Surrogate-model predictions

{"formula": "Si2N2O", "sg": "Cmc21", "case": "chromium interstitial beside a Zr_Si substitution", "xc": "ML-HSE06", "remark": "shallow levels aren't counted", "-1/-2 level relative to the VBM [eV]": 5.86}
{"formula": "zinc-blende ZnS", "sg": "F-43m", "case": "interstitial F beside P on the Zn site", "xc": "estimated HSE06", "binding energy associated with P_Zn(+1) + F_i(-1) → P_Zn–F_i(0) [eV]": 0.87}
{"formula": "hexagonal La2O3", "case": "V_O-Co_i complex", "xc": "ML-estimated HSE06", "remark": "shallow levels aren't counted", "position of the +1/0 level above the VBM [eV]": 4.22}
{"formula": "wurtzite GaN", "case": "Ti atom at an interstitial site in charge state +4", "xc": "ML-HSE06", "hopping barrier for long-range diffusion [eV]": 1.8}
{"formula": "monoclinic ZrO2", "case": "C on O's site next to interstitial N", "xc": "ML-HSE06", "remark": "shallow levels aren't counted", "transition level above valence band (+2/+1) [eV]": 2.96}
{"formula": "w-AlN", "case": "complex of one As atom in place of a host N atom and the N interstitial at nearest-neighbour separation", "xc": "ML-HSE06", "remark": "shallow levels aren't counted", "transition level above valence band (+4/+3) [eV]": 0.25}
{"formula": "bulk 2H-WS2", "case": "C in place of one S atom paired with a K interstitial", "xc": "ML-HSE06", "binding energy associated with C_S(-2) + K_i(+1) → C_S–K_i(-1) [eV]": 1.41}
{"formula": "Si", "sg": "Fd-3m", "case": "Au hopping via vacancies, diamond-cubic, on Si's site, paired with a vacancy of Si, charge 0", "xc": "ML-predicted r2SCAN", "long-range migration barrier [eV]": 1.24}
{"formula": "4H-SiC", "case": "Ge_C substitution paired with a Ti_C substitution", "xc": "ML-estimated HSE06", "remark": "shallow levels aren't counted", "+1/0 ionization level above the VBM [eV]": 1.12}
{"formula": "zinc-blende CdTe", "case": "interstitial Br, q = -1", "xc": "surrogate r2SCAN", "long-range migration barrier [eV]": 0.83}
{"formula": "rutile SnO2", "case": "one Si atom in place of a host O atom with the Na interstitial as its nearest neighbour", "xc": "ML-estimated HSE06", "remark": "shallow levels aren't counted", "thermodynamic charge transition level (+3/+1) from the valence band [eV]": 1.87}
{"formula": "hafnon, HfSiO4", "case": "germanium substituting for hafnium beside arsenic at a silicon site", "xc": "estimated HSE06", "remark": "shallow levels aren't counted", "thermodynamic charge transition level (+1/-1) from the valence band [eV]": 4.33}
{"formula": "zinc-blende BAs", "case": "Ru_int [+2]", "xc": "estimated r2SCAN", "long-range migration barrier [eV]": 2.61}
{"formula": "baddeleyite-type HfO2", "case": "substitutional cadmium on the hafnium site paired with a vanadium interstitial", "xc": "surrogate HSE06", "E_bind for (Cd_Hf–vanadium_i)⁻ from Cd_Hf²⁻ + vanadium_i⁺ (> 0 is attractive) [eV]": 1.13}
{"formula": "cuprite (Cu2O)", "case": "first-neighbour pair formed by interstitial H and S occupying one O site", "xc": "surrogate HSE06", "complex binding energy for total charge +1 [eV]": 0.16}
{"formula": "alpha-Al2O3", "case": "interstitial N next to interstitial Na", "xc": "ML-estimated HSE06", "binding energy of the +3 complex [eV]": -0.49}
{"formula": "cubic Sc2O3", "sg": "Ia-3", "case": "one Cl atom in place of a host O atom paired with one Fe atom in place of a host Sc atom at nearest-neighbour distance", "xc": "ML-HSE06", "defect-pair binding energy for Cl_O(+1) + Fe_Sc(+1) → Cl_O–Fe_Sc(+2) [eV]": 0.38}
{"formula": "cubic In2O3", "case": "Cd substituting for In directly beside Ta on the In sublattice", "xc": "estimated HSE06", "binding energy (attraction positive) for Cd_In(0) + Ta_In(+2) → Cd_In–Ta_In(+2) [eV]": 0.4}
{"formula": "ZnTe", "case": "Cr in interstitial configuration with charge +1, zinc-blende", "xc": "ML-estimated r2SCAN", "migration barrier [eV]": 0.59}
{"formula": "Si3N4", "sg": "P63/m", "case": "0 state of Cd_int, β-phase", "xc": "ML-estimated HSE06", "energy barrier for diffusion (excluding formation) [eV]": 0.09}
{"formula": "rutile GeO2", "case": "Te_O substitution next to a H_i interstitial", "xc": "ML-HSE06", "remark": "shallow levels aren't counted", "transition level above valence band (+5/+3) [eV]": 0.21}
{"formula": "cubic BN", "case": "complex of Be replacing a B atom and Ga substituting for N", "xc": "ML-estimated HSE06", "energy released by the reaction Be_B(-1) + Ga_N(0) → Be_B–Ga_N(-1) [eV]": -0.18}
{"formula": "zinc-blende GaAs", "case": "complex of the Ga vacancy and the Al-on-Ga substitution at nearest-neighbour separation", "xc": "ML-estimated HSE06", "binding energy (positive if they attract) (Fermi level at the conduction band's bottom) [eV]": 0.03}
{"formula": "α-quartz SiO2", "case": "nearest-neighbor pair of S replacing an O atom and Hf in place of one Si atom", "xc": "estimated HSE06", "binding energy (positive if they attract) (Hf_Si(0) + S_O(0) → Hf_Si–S_O(0)) [eV]": 0.08}